ML-r2SCAN gives CaMg7 (P-6m2) a bulk resistivity at room temperature of 10 uOhm cm. ML-r2SCAN predicts that Ca7Mg14ZrSc3Ir7 (Pm) has a bulk resistivity at room temperature of 40 uOhm cm. ML-PBEsol + SOC gives SiPdSb (F-43m) a bulk resistivity at room temperature of 21 uOhm cm. ML-r2SCAN gives GeSn9 (I-4) a bulk resistivity at room temperature of 37 uOhm cm. ML-PBEsol predicts that FeCaGe (P3m1) has a bulk resistivity at room temperature of 73 uOhm cm. ML-PBEsol gives Mg8RhPd2 (C2/m) a bulk resistivity at room temperature of 11 uOhm cm. ML-PBEsol gives GeTi3 (Pm-3m) a bulk resistivity at room temperature of 69 uOhm cm. ML-PBEsol gives La14MgGa3AgSn (Pbcm) a bulk resistivity at room temperature of 278 uOhm cm. ML-PBEsol gives CaZn3Cu3P3 (P3) a bulk resistivity at room temperature of 41 uOhm cm. ML-r2SCAN predicts that Ti4GeC3 (P63/mmc) has a bulk resistivity at room temperature of 19 uOhm cm. ML-r2SCAN gives Hf2V4B5 (C2/m) a bulk resistivity at room temperature of 22 uOhm cm. ML-PBEsol + SOC gives Pt5HgP (P4/mmm) a bulk resistivity at room temperature of 23 uOhm cm. ML-r2SCAN gives HfNi2B4 (Immm) a bulk resistivity at room temperature of 17 uOhm cm. ML-r2SCAN predicts that Ta7MnW7C (Pm) has a bulk resistivity at room temperature of 20 uOhm cm. ML-r2SCAN predicts that Pd7Al2Si2 (Imm2) has a bulk resistivity at room temperature of 20 uOhm cm. ML-r2SCAN predicts that Hf5ZrCoO2 (F-43m) has a bulk resistivity at room temperature of 149 uOhm cm. ML-r2SCAN gives Zr2Co2C3 (R-3m) a bulk resistivity at room temperature of 34 uOhm cm. ML-PBEsol predicts that SrLi16Sm14Ge24 (R-3) has a bulk resistivity at room temperature of 99 uOhm cm. ML-r2SCAN predicts that La6NbGa3Ge11 (P4/mbm) has a bulk resistivity at room temperature of 109 uOhm cm. ML-r2SCAN gives Sc8CuSi11Rh15 (Pmm2) a bulk resistivity at room temperature of 43 uOhm cm. ML-PBEsol + SOC gives Y4AgGa3 (P21/m) a bulk resistivity at room temperature of 105 uOhm cm. ML-r2SCAN gives La9Y3Co2PtAu3 (Cmmm) a bulk resistivity at room temperature of 137 uOhm cm. ML-r2SCAN gives Fe4Pd3Pt (I4/mmm) a bulk resistivity at room temperature of 5 uOhm cm. ML-r2SCAN gives YbZn2Si2 (I4/mmm) a bulk resistivity at room temperature of 16 uOhm cm.